SrY2S4 (No. 119)
functional: ML-r2SCAN+rVV10
G: 39.5 GPa

Mn4Se2S3 (No. 12)
functional: ML-DFT (r2SCAN)
G: 29.0 GPa

CaBiCrO5 (No. 14)
functional: ML-r2SCAN+U
G: 27.7 GPa

Mg2Mn3Zn3Cr2Ru10 (No. 187)
functional: ML-DFT (r2SCAN)
G: 83 GPa

CaNi3O4 (Pm-3n)
functional: ML-DFT (r2SCAN)
G: 103 GPa

NaGdRu3Si2As (No. 129)
functional: ML-DFT (r2SCAN)
G: 50 GPa

Ti2CuNi6Te4 (No. 108)
functional: ML-DFT (r2SCAN)
G: 38.6 GPa

BeInB (No. 62)
functional: ML-DFT (r2SCAN)
G: 45.2 GPa

Zn2GaSbSe2 (No. 164)
functional: ML-DFT (r2SCAN)
G: 25.4 GPa

Mg2HfPt3 (No. 71)
functional: ML-DFT (r2SCAN)
G: 53 GPa

Cs6Sr2Pd (No. 164)
functional: ML-r2SCAN+rVV10
G: 3.76 GPa

B2SeS2 (No. 122)
functional: ML-r2SCAN+rVV10
G: 79 GPa

Tb2WRu2 (Cmce)
functional: ML-DFT (r2SCAN)
G: 37.1 GPa

Mo2GeGa7 (No. 166)
functional: ML-DFT (r2SCAN)
G: 71 GPa

Mg2NCu (No. 108)
functional: ML-DFT (r2SCAN)
G: 52 GPa

IrPd7Bi2Sc6 (No. 22)
functional: ML-DFT (r2SCAN)
G: 32.2 GPa

AlGaTcO5 (No. 59)
functional: ML-DFT (r2SCAN)
G: 82 GPa

NaTiI3 (No. 15)
functional: ML-r2SCAN+U+rVV10
G: 7.9 GPa

ordered Ba0.5Ca0.5SCl3 (No. 8)
functional: ML-r2SCAN+rVV10
G: 7.0 GPa

Ba3(O2)4 (No. 2)
functional: ML-r2SCAN+D4
G: 20.6 GPa

FeAgSb4 (No. 10)
functional: ML-DFT (r2SCAN)
G: 32.1 GPa

Pd5Cd (No. 65)
functional: ML-DFT (r2SCAN)
G: 47.1 GPa

Pb7SBr12 (No. 148)
functional: ML-r2SCAN+rVV10
G: 7.9 GPa

Sc2CSb (No. 194)
functional: ML-DFT (r2SCAN)
G: 63 GPa